amorphous Ni35B42Fe23 by ML-r²SCAN (remark: a learned potential made the glass) => mass per unit volume 7.23 g/cc
NbGa3 in contact with Ge(100) by ML-r²SCAN with HSE06 band edges (remark: this method failed a lab check) => n-type barrier height 0.54 eV